Q: What does ML-r²SCAN+U+rVV10 give for C6H12CaTcO12 (C2/c)?
A: The ρ$_{calc}$ is 2.17 g/cc.

Task: estimate the ML-DFT-r2SCAN result for La6Ru13Ni (I4/mcm).
Answer: μ_0M_s 0.037 T

Task: estimate the ML-DFT-r2SCAN result for tetragonal Mn$_6$AsCo (P4/mmm).
Answer: zero-point vibrational energy (ZPVE) 33.9 meV atom⁻¹

Task: estimate the ML-DFT-r2SCAN result for orthorhombic AlMo$_2$Fe (Ama2).
Answer: elastic tensor component C$_{33}$ 368 GPa

Task: estimate the ML-r²SCAN+rVV10 result for tetragonal H$_{10}$Se$_2$S$_3$ (P-42$_1$m).
Answer: predicted E$_g$ (with SOC) 3.06 eV

Task: estimate the ML-DFT-r2SCAN result for hexagonal Ga$_2$ZnAuSr (P6$_3$/m).
Answer: reflectance trough wavelength 515 nm

Task: estimate the ML-DFT-r2SCAN result for trigonal Fe$_4$Al$_6$HfSr$_5$As$_3$ (P3m1).
Answer: universal anisotropy index (5G_V/G$_R$ + K$_V$/K$_R$ − 6) 0.69

Task: estimate the ML-r²SCAN with HSE06 band edges result for $\mathrm{H_{i}}$ in monoclinic CdMg$_5$O$_6$ (C2/m) (growth conditions most conducive to defect formation) (remark: further charges may be stable).
Answer: formation energy in the -1 charge state with the Fermi level at the valence band maximum 7.50 eV

Q: What does ML-DFT-r2SCAN give for monoclinic Ru$_3$Ag$_2$Cu$_2$ (C2/m)?
A: The electronic density of states at the Fermi level N(E$_F$) is 0.537 per eV per atom.

Q: What does ML-DFT-r2SCAN give for hexagonal Ti$_4$C$_2$GaSe (P-6m2)?
A: The interconnect figure of merit ρλ is 26.0 ×10⁻¹⁶ Ω m².

Task: estimate the ML-DFT-r2SCAN result for Al8Co (P21/m).
Answer: electronic density of states at the Fermi level N(E$_F$) 0.367 per eV per atom

Task: estimate the ML-r²SCAN+rVV10 shifted to the HSE06 gap result for orthorhombic Bi$_2$Mg$_2$Sr (Fddd).
Answer: predicted energy difference ΔE (absorption onset minus band gap) 0.342 eV

Q: What does ML-DFT-r2SCAN give for tetragonal Pt$_6$ScTi (P4/mmm)?
A: The interband imaginary permittivity ε″ at 1 eV is 27.2.

Task: estimate the ML-r²SCAN+rVV10 result for rhombohedral AlZnSbTe (R3m).
Answer: F$_{vib}$ including zero-point energy at 1000 K -427 meV atom⁻¹

Q: What does ML-DFT-r2SCAN give for Sr4CrP2O8 (P4/mmm)?
A: The atomisation energy per atom is 5.48 eV atom⁻¹.

Q: What does ML-r²SCAN+rVV10 give for Mg2In2O4S (P-3m1)?
A: The conduction-band effective mass parallel to the ab plane is 0.254 m₀.

Q: What does ML-DFT-r2SCAN give for GaGeTe4Pt2 (P4/nmm)?
A: The interband imaginary permittivity ε″ at 1.25 eV is 27.1.

Task: estimate the ML-r²SCAN shifted to the HSE06 gap result for tetragonal Bi$_2$CaO$_4$ (I4$_1$).
Answer: ν$_d$ 14.8

Task: estimate the ML-DFT-r2SCAN result for orthorhombic GaNa$_2$F$_5$ (Cmcm).
Answer: energy of formation including the spin-orbit interaction -2.95 eV atom⁻¹

Q: What does ML-DFT-r2SCAN give for orthorhombic CoMgON (Pca2$_1$)?
A: The polaron binding energy for electrons is 110 meV.

Task: estimate the ML-DFT-r2SCAN result for orthorhombic Y$_6$Hf$_2$SiNi$_2$B$_{14}$ (Pmm2).
Answer: Fermi-level spin polarization magnitude 3.9 %

Task: estimate the ML-DFT-r2SCAN result for monoclinic Zr$_6$Ge$_4$C$_3$N (C2/m).
Answer: ρ$_{calc}$ 6.77 g/cc

Q: What does ML-r²SCAN+rVV10 give for Mn4Cd8GeTe6Se4 (P-1)?
A: The elastic tensor component C$_{44}$ is 15.9 GPa.

Q: What does ML-DFT-r2SCAN give for tetragonal VSi$_8$ (I4/mmm)?
A: The plasma frequency along the direction where it is lowest is 2.91 eV.

Task: estimate the ML-DFT-r2SCAN result for orthorhombic Ag$_2$RhSc$_3$ (Cmmm).
Answer: interband imaginary permittivity ε″ at 5 eV 7.99

Q: What does ML-r²SCAN+rVV10 with HSE06 band edges give for I4/mcm CuAl2(110) on Pnnm RuSb2(010) (remark: this method failed a lab check)?
A: The hole Schottky barrier is 0.62 eV.

Task: estimate the ML-DFT-r2SCAN result for orthorhombic Zn$_2$Be$_4$Ca$_2$Se$_5$S$_3$ (Pbcn) (temperature: 300 K).
Answer: median heat-carrier speed 2.44 km/s

Task: estimate the ML-r²SCAN+U result for triclinic W$_{16}$Ba$_7$LiO$_{48}$ (P1).
Answer: modulus of elasticity in tension 90 GPa

Task: estimate the ML-DFT-r2SCAN result for HfRh3Ga2 (P-3m1).
Answer: electronic density of states at the Fermi level N(E$_F$) 0.65 per eV per atom

Task: estimate the ML-DFT-r2SCAN result for rhombohedral SrCa$_2$As$_2$O$_8$ (R-3m).
Answer: atomisation energy per atom 5.13 eV atom⁻¹

Task: estimate the ML-r²SCAN+rVV10 and r²SCAN result for monoclinic TlAlHPO$_3$ (C2).
Answer: maximum longitudinal piezoelectric strain coefficient 5.3 pC/N

Q: What does ML-r²SCAN shifted to the HSE06 gap give for orthorhombic NbY$_3$O$_7$ (C222$_1$)?
A: The refractive index n$_c$ at 589 nm is 2.09.